{"formula": "CdTlAlSiP4", "sg": "Pc, No. 7", "xc": "ML-HSEsol", "formation energy [eV per atom]": -0.28}
{"formula": "BaRu2Si2", "sg": "Fddd, No. 70", "case": "(111) surface plane", "xc": "ML-r²SCAN", "surface energy [J/m²]": 1.19}
{"formula": "Zn(0001) on Sr-ended SrHfO3(101) (orthorhombic perovskite structure)", "xc": "ML-r2SCAN+rVV10 with HSE06 band edges", "electron barrier [eV]": 2.38}
{"formula": "Na3InP2", "sg": "P42/nmc", "case": "(001) surface", "xc": "ML-r²SCAN", "surface energy [J/m²]": 0.35}